C7H9LiO9Sn [No. 2] by ML-r2SCAN+rVV10 shifted to the HSE06 gap -> efficiency of an ideal solar cell 0.5 μm thick by direct absorption 0 %
Tl3YAc2Te6 [No. 12] by ML-r2SCAN+rVV10 shifted to the HSE06 gap -> efficiency of an ideal solar cell 0.5 μm thick by direct absorption 8 %
Cs2NaTlF4 [No. 10] by ML-r2SCAN shifted to the HSE06 gap with spin–orbit coupling -> efficiency of an ideal solar cell 0.5 μm thick by direct absorption 0 %
Cs2NiPd3F12 [No. 12] by ML-r2SCAN+U shifted to the HSE06 gap -> efficiency of an ideal solar cell 0.5 μm thick by direct absorption 11 %
Na2SbF5 [No. 19] by ML-r2SCAN shifted to the HSE06 gap with spin–orbit coupling -> efficiency of an ideal solar cell 0.5 μm thick by direct absorption 0 %
HfBaS6 [Pm] by ML-r2SCAN+rVV10 shifted to the HSE06 gap -> efficiency of an ideal solar cell 0.5 μm thick by direct absorption 11 %
Li2ErScTe4 [P2/m] by ML-r2SCAN+rVV10 shifted to the HSE06 gap -> efficiency of an ideal solar cell 0.5 μm thick by direct absorption 14 %
double perovskite Y2CoRuO6 by ML-r2SCAN+U shifted to the HSE06 gap -> efficiency of an ideal solar cell 0.5 μm thick by direct absorption 21 %
K2RbAlO3 [Cmme] by ML-r2SCAN shifted to the HSE06 gap -> efficiency of an ideal solar cell 0.5 μm thick by direct absorption 0 %
Rb6Ti3Be14Hg2Te25 [No. 129] by ML-r2SCAN+rVV10 shifted to the HSE06 gap -> efficiency of an ideal solar cell 0.5 μm thick by direct absorption 24 %
K6CdBr8 [No. 148] by ML-r2SCAN+rVV10 shifted to the HSE06 gap -> efficiency of an ideal solar cell 0.5 μm thick by direct absorption 0 %
Ba2GaUO6 [Fm-3m] by ML-r2SCAN+U shifted to the HSE06 gap -> efficiency of an ideal solar cell 0.5 μm thick by direct absorption 0 %
NaTa3Nb2O13 [No. 44] by ML-r2SCAN shifted to the HSE06 gap -> efficiency of an ideal solar cell 0.5 μm thick by direct absorption 0 %
HfO(SeO3) [Pnma] by ML-r2SCAN shifted to the HSE06 gap -> efficiency of an ideal solar cell 0.5 μm thick by direct absorption 0 %
Si4H4W2N2O6 [No. 13] by ML-r2SCAN+rVV10 shifted to the HSE06 gap -> efficiency of an ideal solar cell 0.5 μm thick by direct absorption 1 %
Rb2MgH4 [Pnma] by ML-r2SCAN shifted to the HSE06 gap -> efficiency of an ideal solar cell 0.5 μm thick by direct absorption 0 %
ZnMnF4 [No. 30] by ML-r2SCAN+U shifted to the HSE06 gap -> efficiency of an ideal solar cell 0.5 μm thick by direct absorption 0 %
Rb2TlSb [No. 225] by ML-r2SCAN shifted to the HSE06 gap with spin–orbit coupling -> efficiency of an ideal solar cell 0.5 μm thick by direct absorption 25 %
RaAg2Pa2S7 [No. 139] by ML-r2SCAN+rVV10 shifted to the HSE06 gap -> efficiency of an ideal solar cell 0.5 μm thick by direct absorption 23 %
Ti2Tl3CrBr8Cl4 [No. 186] by ML-r2SCAN+U+rVV10 shifted to the HSE06 gap -> efficiency of an ideal solar cell 0.5 μm thick by direct absorption 7 %
Ca5Ga2Sb6 [No. 55] by ML-r2SCAN+rVV10 shifted to the HSE06 gap -> efficiency of an ideal solar cell 0.5 μm thick by direct absorption 9 %
Na2ZrAs2 [No. 72] by ML-r2SCAN+rVV10 shifted to the HSE06 gap -> efficiency of an ideal solar cell 0.5 μm thick by direct absorption 24 %
Ge2SiS6 [No. 24] by ML-r2SCAN+rVV10 shifted to the HSE06 gap -> efficiency of an ideal solar cell 0.5 μm thick by direct absorption 1 %
KTlPu2Cl8 [No. 10] by ML-r2SCAN+rVV10 shifted to the HSE06 gap -> efficiency of an ideal solar cell 0.5 μm thick by direct absorption 0 %
FrNdNb2O7 [No. 123] by ML-r2SCAN shifted to the HSE06 gap -> efficiency of an ideal solar cell 0.5 μm thick by direct absorption 0 %
CrZrO4 [No. 141] by ML-r2SCAN+U shifted to the HSE06 gap -> efficiency of an ideal solar cell 0.5 μm thick by direct absorption 7 %
C12H17ClFNO [No. 4] by ML-r2SCAN+rVV10 shifted to the HSE06 gap -> efficiency of an ideal solar cell 0.5 μm thick by direct absorption 0 %
C3H5Cl3MgSe2 [C2/c] by ML-r2SCAN+rVV10 shifted to the HSE06 gap -> efficiency of an ideal solar cell 0.5 μm thick by direct absorption 1 %
As3Mn2Sb3O14 [No. 40] by ML-r2SCAN+U shifted to the HSE06 gap -> efficiency of an ideal solar cell 0.5 μm thick by direct absorption 4 %
Cs3CuZn2F9 [P21] by ML-r2SCAN shifted to the HSE06 gap -> efficiency of an ideal solar cell 0.5 μm thick by direct absorption 0 %
C14H9BrN4O2 [No. 4] by ML-r2SCAN+rVV10 shifted to the HSE06 gap -> efficiency of an ideal solar cell 0.5 μm thick by direct absorption 2 %
SrInAsO [No. 26] by ML-r2SCAN+rVV10 shifted to the HSE06 gap -> efficiency of an ideal solar cell 0.5 μm thick by direct absorption 24 %